Estimated by a model fitted to DFT

{"formula": "NiS(02-21) grown on Ga2AsP(100) [zincblende (110)]", "xc": "ML-r2SCAN+rVV10", "remark": "this method failed a lab check: work of separation", "W_sep [J m-2]": 1.15}
{"formula": "R32 Ni3Se2(01-12) on Pmmm KAuO2(011)", "xc": "ML-r2SCAN+rVV10", "remark": "this method failed a lab check: work of separation", "W_sep [J m-2]": 0.34}